Surrogate-model predictions for known or invented materials (not first-principles results).

With ML-r²SCAN, we obtain for Sm3Se2Cl5 [Pnma] a constant-volume specific heat capacity at 298 K of 0.299 J/g·K. Calculations on Ca12IrAu3 [Pmmm] with ML-r²SCAN yield a 650 nm reflectance of 66.6 %. With ML-r2SCAN+rVV10 and r2SCAN, we obtain for BaCa2Te3 [P-3m1] an intensity of the strongest IR band of 745 km/mol. Calculations on BaB3C2N [Pmma] with ML-r²SCAN yield a total DOS at the Fermi energy of 0.0425 per eV per atom.